{"formula": "W(110) on CaMoO4(001) (scheelite structure)", "xc": "ML-r2SCAN+rVV10 with HSE06 band edges", "electron barrier [eV]": 0.7}
{"formula": "MoNi4/CdS(000-1)", "xc": "ML-r2SCAN", "interface energy [J/m²]": 0.8}
{"formula": "Al0.75In0.25N/Zn0.875Cd0.125O heterostructure, (0001) orientation, at the in-plane lattice constant of GaN", "xc": "ML-HSE06 with spin–orbit coupling", "remark": "this method failed a lab check", "electron barrier from the first layer into the second [eV]": -0.8}
{"formula": "BaU2S5", "sg": "P21/c", "xc": "ML-HSE06", "predicted band gap [eV]": 1.8}
{"formula": "B2Si4O10(O2)", "sg": "P-1", "xc": "ML-r2SCAN and r2SCAN+rVV10", "static dielectric constant": 4.1}
{"formula": "Fe2Ni", "sg": "P-3m1", "case": "(10-13)-oriented surface", "xc": "ML-r2SCAN", "surface energy [J/m2]": 2.4}
{"formula": "CsLi2Na3Br6", "sg": "C2/m", "xc": "ML-r2SCAN+rVV10", "mean electron effective mass [m_e]": 0.4}
{"formula": "Sn10Te19", "sg": "P42/n", "case": "(310)-oriented surface", "xc": "an ML model of the study of adsorption in HSE06+D4 (starting from r2SCAN's structures)", "adsorption energy of NH3 by HSE06+D4 [eV]": -0.9}